Machine-learning estimates, not calculations

{"compound": "β′-TaRu(101) on top of rutile IrO2(100)", "method": "ML-estimated r²SCAN+rVV10", "work of separation [J/m2]": 5.21}